Estimated by a model fitted to DFT

| Formula | Functional | Remark | Result |
|---|---|---|---|
| monoclinic NbTe2(10-1) deposited on orthorhombic K2Se3(010) | surrogate r2SCAN+rVV10 | this method failed a lab check: work of separation | work of separation per unit area 0.37 J/m^2 |
| fcc Cu(111) deposited on trigonal CaCd2As2(0001) | surrogate r2SCAN+rVV10 | this method failed a lab check: work of separation | work of separation per unit area 1.44 J/m^2 |
| trigonal Ge2Sb2Te5(0001) deposited on antifluorite Li2O(111) | surrogate r2SCAN+rVV10 | - | work of separation per unit area 0.27 J/m^2 |
| orthorhombic RuB2(001) deposited on MAX-phase Zr2InN(10-10) | surrogate r2SCAN+rVV10 | - | work of separation per unit area 2.25 J/m^2 |
| P4/mmm CoPt(001) on P4/nmm CuMnAs(100) | surrogate r2SCAN+rVV10 | - | work of separation per unit area 3.74 J/m^2 |
| cubic LaMg(110) deposited on C-type Pr2O3(110) | surrogate r2SCAN+rVV10 | this method failed a lab check: work of separation | work of separation per unit area 1.5 J/m^2 |
| Pb(001) on top of YB6(111) | surrogate r2SCAN+rVV10 | this method has passed no lab check, and failed one on pairs that react | interface separation energy 0.71 J/m^2 |
| P63/mmc Ti2AlC(0001) on Pm-3m HoRh(111) | surrogate r2SCAN+rVV10 | - | work of separation per unit area 3.89 J/m^2 |
| rhombohedral NaScO2(10-14) deposited on trirutile MgSb2O6(001) | surrogate r2SCAN+rVV10 | - | work of separation per unit area 1.69 J/m^2 |
| hexagonal Nb3Te4(10-10) deposited on tetragonal CaMoO4(001) | surrogate r2SCAN+rVV10 | this method failed a lab check: work of separation | work of separation per unit area 0.96 J/m^2 |
| C2/m TiO(20-1) on I4/mmm Ba2ZrO4(001) | surrogate r2SCAN+rVV10 | this method failed a lab check: work of separation | work of separation per unit area 1.33 J/m^2 |
| tetragonal Hf2Ge(112) deposited on β-PbF2(111) | surrogate r2SCAN+rVV10 | this method failed a lab check: work of separation | work of separation per unit area 1.86 J/m^2 |
| rhombohedral NiS(02-21) deposited on bcc Nb(110) | surrogate r2SCAN+rVV10 | - | work of separation per unit area 3.95 J/m^2 |
| tetragonal GeO2(100) deposited on cubic SrTiO3(100) | surrogate r2SCAN+rVV10 | - | work of separation per unit area 0.93 J/m^2 |
| Fm-3m CaF2(111) on P-3m1 CaMg2As2(0001) | surrogate r2SCAN+rVV10 | - | work of separation per unit area 0.46 J/m^2 |
| rhombohedral GaF3(10-14) deposited on rock-salt KI(110) | surrogate r2SCAN+rVV10 | - | work of separation per unit area 0.67 J/m^2 |